Estimates, from a fitted model

# ML-estimated band gap [electron volts]
Al₀.₀₅In₀.₉₅P = 1.48
NaYGeO4 = 5.26
Sr₂SmNbO₆ = 3.86
V₀.₄₆₉Sb₀.₂₀₁S₂ = 1.37
Sb₁.₈Bi₀.₂₃₅₂Pb₀.₀₀₄₈S₂.₉₆ = 1.47
Bi₂PN₃ (Cmc2₁) = 1.44
Br₆HfRb₂ = 3.97
GeS3 = 2.74
CaCd₃Ga₂Se₇ = 2.20
AlTlSe₀.₂O₁.₈ (I4̄2d) = 3.19
Be2GeP4Sn = 1.69
PRu0.92Pd0.08S = 1.07
Cd₂IN = 2.06
NaBi₀.₉₅Er₀.₀₅Se₂ = 0.67
AlGaSnO₄ = 3.56
Yb₁.₉Sm₀.₁O₃ = 4.89